Estimated by a model fitted to DFT

Compound & Symmetry & System & Theory & Remark & Result \\
\hline
4H-silicon carbide & - & vanadium replacing silicon paired with indium replacing carbon & ML-predicted DFT-HSE06 & - & binding energy (positive if they attract) (In_C(0) + vanadium_Si(+1) → In_C–vanadium_Si(+1)) 1.43 eV \\
In0.5Ga0.5As, with In and Ga in alternate (001) planes (the real alloy is mostly random) & - & C on In's site next to Mo on In's site & ML-HSE06 & - & energy gain upon C_In(+1) + Mo_In(0) + e⁻ → C_In–Mo_In(0) 0.13 eV \\
diamond cubic Si & Fd-3m & Be_Si-S_Si pair & ML-estimated HSE06 & - & binding energy of the complex formed via Be_Si(-2) + S_Si(+2) → Be_Si–S_Si(0) 2.2 eV \\
α-quartz SiO2 & - & single B atom replacing Si directly beside Zn occupying one Si site & estimated HSE06 & shallow levels aren't counted & transition level above valence band (-2/-3) 4.67 eV \\